formula	symmetry	system	functional	direction-averaged surface stress (tensile positive) [N/m]
Ta6MoFe	I4/mmm	(001) surface	ML-r²SCAN	2.57
Zr2MgPd	P4/mmm	(001) surface	ML-r²SCAN	1.26
(10-10) hexagonal MgAuAs surface	P6₃mc, no. 186	-	ML-r²SCAN	0.33
(1 0 -1) monoclinic SeRuBi₄ surface	P2₁/c, no. 14	-	ML-r²SCAN	0.31
Fe4SbAs3	P-43m	(100) surface	ML-r²SCAN+rVV10	0.76
(1 0 1) monoclinic Ba₂Ag₆AuZn surface	C2/m, no. 12	-	ML-r²SCAN	0.42
(10-12) trigonal La₃As₂Te surface	P-3m1, no. 164	-	ML-r²SCAN+rVV10	1.03
(0 1 0) orthorhombic Zr₃CaO surface	Cmcm, no. 63	-	ML-r²SCAN	0.92
(0 0 1) monoclinic SrMg₂Si₂O₇ surface	C2/c, no. 15	-	ML-r²SCAN	0.54
SnSe2S	Cmcm	(110) surface	ML-r²SCAN	0.04
MoCo2Fe4	Immm	(112) surface	ML-r²SCAN	2.20
(0 3 1) orthorhombic MnWSe₄ surface	C222, no. 21	-	ML-r²SCAN+rVV10	0.26
(1 0 0) cubic Cd₄Bi₆O₁₂Te surface	I-43m, no. 217	-	ML-r²SCAN	-0.01
Ta6MnFe5	Immm	(012) surface	ML-r²SCAN	2.94
Ni3Ir	Fm-3m	(311) surface	ML-r²SCAN	2.60
Rb4S3	P21/c	(010) surface	ML-r²SCAN+rVV10	0.13